ML-DFT (PBEsol) gives the (110) surface of Ru₂B₃Si in P4/mmm a work function of 4.89 eV.

ML-r2SCAN meta-GGA predicts that amorphous Si52Nb48 oxide (remark: a learned potential made the glass) has a static dielectric constant of 9.2.

ML-HSE06 hybrid DFT gives ZnEuTe2 in R-3m an estimated energy band gap of 1.03 eV.

ML-r2SCAN meta-GGA predicts that a dilute Be impurity in palladium has a ΔH_sol (elemental solute reference) of -1.46 eV.

ML-r2SCAN meta-GGA predicts that Tl₇Co₂Pd₁₈ in P-4m2 has a ΔEf of -0.15 eV/atom.

ML-r2SCAN+rVV10 gives glassy Al₂O₃-HfO₂-SiO₂ (24.4 mol% HfO₂ and 22.9 mol% SiO₂, balance Al₂O₃) (remark: a learned potential made the glass) an energy of formation ΔEf of -3.26 eV/atom.

ML-r2SCAN meta-GGA predicts that ZrCr in contact with a-ZrO₂ (remark: a learned potential made the glass; this method failed a lab check) has an effective gate work function φm,eff of 3.69 eV.

ML-r2SCAN meta-GGA gives CeYPuO6 in P3m1 an estimated energy band gap of 0.59 eV.